# Surrogate-model predictions for known or invented materials (not first-principles results)

With ML-r²SCAN+rVV10, we obtain for monolayer WS2 on Rh(110) a unrelaxed work of separation of 1.67 J/m². Calculations on P213 OsSi(110) on P63/mmc Sr(10-11) with ML-r²SCAN+rVV10 (remark: this method failed a lab check) yield a work of separation of 2.53 J/m².